# A fitted model's guesses for known or invented materials

Crystal  Symmetry  Method  Width of hyperbolic range [eV]
orthorhombic Y3SiS2  Immm, orthorhombic  ML-r²SCAN+rVV10  0.000